ML-r²SCAN+rVV10 shifted to the HSE06 gap gives BaSrMgAsP in Cmc21 a refractive index at 589 nm for light polarized along c of 3.2. ML-r²SCAN predicts that AuY3N2 in P63/mmc has a ρλ product along the least favorable axis of 44 ×10⁻¹⁶ Ω m². ML-r²SCAN predicts that Li2CeScO4 in P2/m has a DOS effective mass m*_DOS (holes) of 20 m_e. ML-r²SCAN gives Ti4GaFe3 in P4/mmm an elastic tensor component C13 of 79 GPa. ML-r²SCAN gives Pr3Au2In4 in C2/m an interband contribution to ε2 at 0.5 eV of 44. ML-r²SCAN+rVV10 gives tin ditelluride (SnTe2) in P63mc an elastic tensor component C11 of 69 GPa. ML-r²SCAN predicts that ZnMg2CrN4 in Pmn21 has a DOS effective mass m*_DOS (holes) of 2.6 m_e. ML-r²SCAN shifted to the HSE06 gap gives Li3LuP2 in P-3m1 a direct absorption onset at α = 1 μm⁻¹ of 2.0 eV.